Estimates only: a machine-learned model predicted what each named method would give, and no value below is a calculation or measurement. Some random noise has been added.

Based on estimated HSE06, the binding energy for neutral defects (> 0 is attractive) for the Hf–H complex (Hf_i–H_Se) in 2H-tungsten diselenide is estimated at 2.3 eV.
The estimated HSE06 prediction for the capture energy (drop in energy on adding one neutral interstitial to the neutral cluster) of an interstitial F atom held at the In4V cluster in Si is 2.0 eV.
Question: For an interstitial Pd atom where ScIr2 meets Ge (111) (remark: an idealized interface), what is the segregation energy per dopant atom in estimated r2SCAN? Answer: about -2.45 eV.
In the estimated r2SCAN description of a single Ag interstitial at the Si (111) face beneath a layer of CrGe (remark: an idealized interface), the segregation energy is about -1.0 eV.
Within the estimated HSE06 approximation, the neutral-interstitial binding energy for a dopant-vacancy complex of composition Al4V in diamond cubic Si with the Ta_i defect attached takes the value about 1.84 eV.
In the case of a single Al adatom in the first coordination shell of one Pt atom adsorbed on the sheet in monolayer MoSe2, the defect binding energy (pair and separate parts all uncharged, positive means bound) from estimated HSE06 is 2.0 eV.
Modelling the complex formed when the Li interstitial joins a vacancy decorated with two Be on adjacent substitutional sites in diamond-cubic Ge (Fd-3m) with estimated HSE06, one finds that the capture energy (drop in energy on adding one neutral interstitial to the neutral cluster) is 2.0 eV.
Next is Al (111) deposited over Cl at an areal density of 11.5 nm^-2 on B-ended ZrB2 (0001) (remark: not checked against measurements), where estimated r2SCAN puts the relaxed work of separation (cost per unit area of detaching the film, with the impurity on the more favourable face) at 0.5 J/m2.
Question: For V_As–Feᵢ in cubic boron arsenide (F4̄3m, no. 216), what is the association energy for neutral pair from neutral constituents (positive means attraction) in estimated HSE06? Answer: 4.26 eV.
